Rough figures, taken from calculations and perturbed at random.

Note that the approximate r2SCAN segregation energy (from the interior of GaSb) for InAs on GaSb(001) with Cu incorporated interstitially at the interface (impurity sheet density 1.33×10¹⁴ cm⁻²) is about -0.11 eV.
For a complex of a Mg-for-Ti substitution and a vacant Sr site (MgTi–VSr) in tetragonal SrTiO3 (I4/mcm, No. 140) (remark: sensitive to the host's soft mode; the perfect host can distort, which the reference lacks; the host may rearrange around Mg_Ti–v_Sr(0)), approximate HSE06 gives the metastable transition level below conduction band (0/-1) as about 2.6 eV.
If you need the segregation energy from the bulk for Se_Si at film site 1 (coordinated by 4 Ti and 3 Si) of the a-Ti0.50(Si,Ge)0.50/Si0.5Ge0.5 contact (sample 4), approximate r2SCAN (VASP, relaxed) gives -2.12 eV.
The segregation energy from the bulk for the indium impurity occupying silicon site 1 in plane 5, surrounded by 4 Si, at an amorphous Ti0.50Si0.50 contact on silicon (sample 2), according to approximate r2SCAN (VASP, relaxed), is -0.57 eV.
If you need the segregation energy (from the interior of Al0.5Ga0.5As) for Se replacing As at the interface between Al0.5Ga0.5As and the GaAs(001) substrate (impurity sheet density 1.56×10¹⁴ cm⁻²), approximate HSE06 gives about 0.00 eV.
